single-layer Sb₂Te₃ on a Sc(0001) electrode; ML-r2SCAN+rVV10; ideal work of separation (unrelaxed) 4.09 J/m^2
monolayer ZrS2 on Ni(100); ML-r2SCAN+rVV10; ideal work of separation (unrelaxed) 2.08 J/m^2
single-layer GaTe on a Mg(101̄0) electrode; ML-r2SCAN+rVV10; ideal work of separation (unrelaxed) 0.32 J/m^2
single-layer PbI₂ on a Sn(100) electrode; ML-r2SCAN+rVV10; ideal work of separation (unrelaxed) 0.25 J/m^2
monolayer BiOCl on Ti3C2Cl2; ML-r2SCAN+rVV10; ideal work of separation (unrelaxed) 0.21 J/m^2
single-layer arsenene on a Pb(100) electrode; ML-r2SCAN+rVV10; ideal work of separation (unrelaxed) 0.35 J/m^2
single-layer MoSSe (S side down) on a VTe₂ electrode; ML-r2SCAN+rVV10; ideal work of separation (unrelaxed) 0.30 J/m^2
single-layer phosphorene on a Ni(100) electrode; ML-r2SCAN+rVV10; ideal work of separation (unrelaxed) 4.22 J/m^2
single-layer WSSe (Se side down) on a Fe(110) electrode; ML-r2SCAN+rVV10; ideal work of separation (unrelaxed) 1.19 J/m^2
single-layer Bi₂Te₃ on a Tl(101̄0) electrode; ML-r2SCAN+rVV10; ideal work of separation (unrelaxed) 0.45 J/m^2
monolayer ZrS3 on Sn(101); ML-r2SCAN+rVV10; ideal work of separation (unrelaxed) 0.34 J/m^2
monolayer ZrSe3 on Co(0001); ML-r2SCAN+rVV10; ideal work of separation (unrelaxed) 1.86 J/m^2
single-layer SnS on an Ir(111) electrode; ML-r2SCAN+rVV10; ideal work of separation (unrelaxed) 1.86 J/m^2
single-layer SnS₂ on a NiTe₂ electrode; ML-r2SCAN+rVV10; ideal work of separation (unrelaxed) 0.28 J/m^2
monolayer BiOI on ZrSiS; ML-r2SCAN+rVV10; ideal work of separation (unrelaxed) 0.25 J/m^2
monolayer TiS3 on Rh(111); ML-r2SCAN+rVV10; ideal work of separation (unrelaxed) 2.44 J/m^2
single-layer HfS₂ on an Au(100) electrode; ML-r2SCAN+rVV10; ideal work of separation (unrelaxed) 0.63 J/m^2
single-layer ZrS₃ on an Ir(110) electrode; ML-r2SCAN+rVV10; ideal work of separation (unrelaxed) 3.42 J/m^2
single-layer MoSe₂ on an In(101) electrode; ML-r2SCAN+rVV10; ideal work of separation (unrelaxed) 0.44 J/m^2
single-layer SnO on a Pt(100) electrode; ML-r2SCAN+rVV10; ideal work of separation (unrelaxed) 2.82 J/m^2
single-layer MoSe₂ on a TiS₂ electrode; ML-r2SCAN+rVV10; ideal work of separation (unrelaxed) 0.31 J/m^2
single-layer GaSe on a NbN(100) electrode; ML-r2SCAN+rVV10; ideal work of separation (unrelaxed) 0.91 J/m^2
monolayer PdSe2 on Au(111); ML-r2SCAN+rVV10; ideal work of separation (unrelaxed) 0.83 J/m^2
single-layer SnO on a Nb₂CS₂ electrode; ML-r2SCAN+rVV10; ideal work of separation (unrelaxed) 0.27 J/m^2